Estimated by a model fitted to DFT

formula, space group, case, functional, migration barrier [eV]
tetragonal ZrO2, P42/nmc, "vacancy-assisted diffusion of substitutional I on O sites, charge state +1", surrogate HSE, 3.05
AlAs, -, "vanadium hopping between interstitial positions, charge state 0", ML-r²SCAN, 1.49
cuprite Cu2O, Pn-3m, "Ge hopping between interstitial positions, charge state +4", ML-estimated r²SCAN, 1.08
rock-salt ZrN, Fm-3m, vacancy-assisted diffusion of substitutional Mn on N sites, ML-r²SCAN, 3.68
Ge, -, "vacancy-assisted diffusion of substitutional Sn on Ge sites, charge state +1", ML-estimated HSE, 1.19
Pt, -, He hopping between interstitial positions, ML-r²SCAN, 0.55
ZrSiO4, I41/amd, "Fe migration by the interstitial mechanism, zircon-type, charge +2", ML-predicted HSE, 0.48
CaF2, Fm-3m, "Sc migration by the vacancy mechanism, fluorite-type, on Ca's site, paired with a vacancy of Ca, charge -1", ML-predicted r²SCAN, 2.48
β-Ga2O3, C2/m, "vanadium hopping between interstitial positions, charge state +2", estimated HSE, 0.95
Si3N4, P63/m, "P migration by the interstitial mechanism, β-phase, charge 0", surrogate r²SCAN, 0.69
garnet Y3Al5O12, Ia-3d, "Ga hopping between interstitial positions, charge state +3", ML-predicted r²SCAN, 0.9
4H-SiC, P63mc, "Cu hopping between interstitial positions, charge state 0", estimated r²SCAN, 0.89
hexagonal BN, P63/mmc, "La hopping between interstitial positions, charge state +3", ML-r²SCAN, 0.85
Si, Fd-3m, "Hf migration by the vacancy mechanism, diamond-cubic, on Si's site, paired with a vacancy of Si, charge -1", ML-estimated HSE, 2.38
GaP, F-43m, "N migration by the vacancy mechanism, zinc-blende, on P's site, paired with a vacancy of P, charge -1", surrogate r²SCAN, 2.67
SrTiO3, I4/mcm, "N migration by the interstitial mechanism, tetragonal, charge -3", estimated HSE, 1.59